Machine-learning estimates for possibly hypothetical materials.

## monolayer MoSSe (S side down) contacted by In(101)
ML-r2SCAN+rVV10 results
work per unit area to rigidly separate the interface: 0.49 J/m2

## monolayer PtSe2 contacted by 1T-TaSe2
ML-r2SCAN+rVV10 results
work per unit area to rigidly separate the interface: 0.29 J/m2

## monolayer ZrS3 on Zn(10-10)
ML-r2SCAN+rVV10 results
work per unit area to rigidly separate the interface: 0.38 J/m2

## monolayer MoSSe (Se side down) on Sn(100)
ML-r2SCAN+rVV10 results
work per unit area to rigidly separate the interface: 0.41 J/m2

## monolayer SnSe contacted by 1T-TaSe2
ML-r2SCAN+rVV10 results
work per unit area to rigidly separate the interface: 0.39 J/m2

## monolayer WSi2N4 contacted by HfSiS
ML-r2SCAN+rVV10 results
work per unit area to rigidly separate the interface: 0.32 J/m2

## monolayer WSSe (S side down) contacted by Ru(10-10)
ML-r2SCAN+rVV10 results
work per unit area to rigidly separate the interface: 1.55 J/m2

## monolayer PdSe2 contacted by Ru(10-10)
ML-r2SCAN+rVV10 results
work per unit area to rigidly separate the interface: 4.60 J/m2

## monolayer TiS3 contacted by TaSe2
ML-r2SCAN+rVV10 results
work per unit area to rigidly separate the interface: 0.29 J/m2

## monolayer ZrSe2 contacted by Cu(110)
ML-r2SCAN+rVV10 results
work per unit area to rigidly separate the interface: 1.13 J/m2

## monolayer SnSe on Mo(110)
ML-r2SCAN+rVV10 results
work per unit area to rigidly separate the interface: 3.83 J/m2

## monolayer WSe2 contacted by NbS2
ML-r2SCAN+rVV10 results
work per unit area to rigidly separate the interface: 0.36 J/m2

## monolayer Sb2Te3 contacted by HfN(100)
ML-r2SCAN+rVV10 results
work per unit area to rigidly separate the interface: 1.57 J/m2

## monolayer GaSe contacted by Os(0001)
ML-r2SCAN+rVV10 results
work per unit area to rigidly separate the interface: 0.98 J/m2

## monolayer WS2 contacted by ZrSiTe
ML-r2SCAN+rVV10 results
work per unit area to rigidly separate the interface: 0.28 J/m2

## monolayer ZrSe3 on graphite
ML-r2SCAN+rVV10 results
work per unit area to rigidly separate the interface: 0.30 J/m2